Estimated by a model fitted to DFT

| Crystal | Method | Work of separation [J/m²] |
|---|---|---|
| WB(001) [I41/amd] deposited on Dy(10-10) [P63/mmc] | ML-estimated r2SCAN+rVV10 | 3.6 |
| Al(111) [Fm-3m] deposited on Co2Al9(101) [P21/c] | ML-estimated r2SCAN+rVV10 | 2.6 |